Estimated by a model fitted to DFT

With surrogate HSE06, we obtain for Si on Ge's site next to Sn on Ge's site in diamond-cubic Ge (Fd-3m) a binding energy (positive if they attract) (between neutral defects) of 0.01 eV.
Calculations on antisite N on the O sublattice adjacent to Ga at the O position in sinoite (Si2N2O) with ML-predicted HSE06 yield a binding energy (positive if they attract) (Ga_O(0) + N_O(-1) → Ga_O–N_O(-1)) of 0.53 eV.
With estimated HSE06, we obtain for Al on Hf's site next to interstitial Ni in monoclinic HfO2 (P21/c) a binding energy (positive if they attract) (Al_Hf(-1) + Ni_i(+1) → Al_Hf–Ni_i(0)) of 1.17 eV.
With ML-predicted HSE06, we obtain for P on Si's site next to Sr on Si's site in alpha-quartz SiO2 (P3221) a binding energy (positive if they attract) (Fermi level at the valence band's top) of -0.1 eV.
Calculations on Sn at the Zr position adjacent to Ga at the Zr position in baddeleyite (ZrO2) with surrogate HSE06 yield a binding energy (positive if they attract) (Fermi level at the host's own trapped hole's level) of 0.2 eV.
With ML-HSE06, we obtain for Mg at the Ga position adjacent to Al at the Ga position in cubic GaAs a binding energy (positive if they attract) (between neutral defects) of -0.01 eV.
With surrogate HSE06, we obtain for As on C's site next to interstitial Fe in 4H-SiC (P63mc) a binding energy (positive if they attract) (As_C(+1) + Fe_i(+1) → As_C–Fe_i(+2)) of -0.46 eV.
With ML-predicted HSE06, we obtain for Fe on Zn's site next to Sn on Zn's site in InGaZnO4 (P2/m) (an ordered alloy) a binding energy (positive if they attract) (Fe_Zn(+1) + Sn_Zn(+2) → Fe_Zn–Sn_Zn(+3)) of -0.62 eV.
With ML-predicted HSE06, we obtain for a substitutional Pd dopant adjacent to a substitutional Al dopant in diamond cubic Si a binding energy (positive if they attract) (between neutral defects) of 1.27 eV.
With ML-predicted HSE06, we obtain for Mn at the Al position adjacent to Li at the Al position in wurtzite AlN a binding energy (positive if they attract) (Li_Al(0) + Mn_Al(+1) → Li_Al–Mn_Al(+1)) of 1.03 eV.